A fitted model's guesses (not first-principles results):

| crystal | symmetry | system | theory | remark | result |
|---|---|---|---|---|---|
| RuAs2 | Pnnm | (1 2 1) face | ML-r2SCAN+rVV10 | - | surface energy per unit area 1.86 J m⁻² |
| Ru3Sn7 | Im-3m | (2 1 1) face | ML-DFT-r2SCAN | - | E_vac − EF 4.35 eV |
| ZrW4C5 | Amm2 | - | ML-DFT-r2SCAN | - | predicted E_gap 0.00 eV |
| Al0.6875Ga0.3125As/AlAs0.875P0.125 on GaAs0.375P0.625(110) | - | - | ML-HSE06+SOC | this method failed a lab check | band offset CBM(AlAs0.875P0.125) − CBM(Al0.6875Ga0.3125As) -0.19 eV |
| cubic NaCl(100)/cubic Rb3AuO(110) junction | - | - | ML-r2SCAN+rVV10 with HSE06 band edges | - | band offset VBM(NaCl) − VBM(Rb3AuO) -4.00 eV |
| CaHf31C16N16 | P2_1 | - | ML-DFT-r2SCAN | - | compression modulus 254 GPa |
| Rb2MgNb2O7 | I4/mmm | (1 0 3) face | ML-DFT-r2SCAN | - | surface energy per unit area 0.75 J m⁻² |
| MgZnSnO4 | P4_122 | (1 1 0) face | ML-r2SCAN+rVV10 | - | surface energy per unit area 1.55 J m⁻² |
| bcc Nb(110) on orthorhombic Sr3Sn2O7(100) | - | - | ML-r2SCAN+rVV10 with HSE06 band edges | this method failed a lab check | Schottky barrier Φn -0.21 eV |
| Na5LaW4O16 | I4_1/a | - | ML-r2SCAN and HSE06 | - | high-frequency dielectric constant 2.90 |
| Cs7Pd12S16 | Pmm2 | - | ML-DFT-HSE06 | - | predicted E_gap 0.47 eV |
| amorphous Ir79Sc21 oxide | - | - | ML-r2SCAN+rVV10 | a learned potential made the glass | ΔE_form -1.81 eV atom⁻¹ |
| YbPt5 | P6/mmm | - | ML-PBEsol+SOC | - | intrinsic resistivity at 300 K 24.0 μΩ cm |
| In0.5Al0.125Ga0.375As/In0.75Ga0.25As0.125P0.875 on GaAs(110) | - | - | ML-HSE06+SOC | this method failed a lab check | band offset VBM(In0.5Al0.125Ga0.375As) − VBM(In0.75Ga0.25As0.125P0.875) 0.39 eV |
| Be3Zn3P4 | Pm | (0 0 1) face, from the bulk band edges | ML-r2SCAN+rVV10 | - | ionization potential (IP) 4.58 eV |
| Y2Si5 | P4/mmm | (110) surface | ML-DFT-r2SCAN | - | E_vac − EF 3.78 eV |